Machine-learning estimates, not calculations

formula; theory; remark; work of separation [J/m²]
Ca (111)/Sr-terminated cubic perovskite-type SrMoO3 (001); surrogate r2SCAN+rVV10; this method has passed no lab check, and failed one on pairs that react; 1.09
P6/mmm LaCu2 (10-11) on P4/mmm MnPt (110); surrogate r2SCAN+rVV10; -; 2.91
Im-3m K (110) on P-6m2 TaN (10-11); surrogate r2SCAN+rVV10; -; 0.97
P63/mmc AuSn (0001) on P63/mmc PtSb (10-10); surrogate r2SCAN+rVV10; -; 1.5
Pmmn Ag3Sn (001) on R-3m Bi4Se3 (0001); surrogate r2SCAN+rVV10; -; 0.62
Fd-3m PrMg2 (111) on Pm-3m TbHg (111); surrogate r2SCAN+rVV10; -; 2.22
Be(0001) on MoSi2(110) (molybdenum disilicide structure); surrogate r2SCAN+rVV10; this method has passed no lab check, and failed one on pairs that react; 2.81
Im-3m Na(110) on Ia-3 Lu2O3(110); surrogate r2SCAN+rVV10; this method failed a lab check: work of separation; 0.7
Ia-3 Sc2O3(100) on P42/ncm AuI(001); surrogate r2SCAN+rVV10; -; 0.55
C2/m Sr2Ru3O10 (100) on F-43m GaN (111)A; surrogate r2SCAN+rVV10; this method failed a lab check: work of separation; 2.03
P42/mnm IrO2(100) on P-3m1 Ta2C(01-11); surrogate r2SCAN+rVV10; -; 4.4
P4/nmm PrOBr (001) on Amm2 BaTiO3 (100); surrogate r2SCAN+rVV10; -; 0.47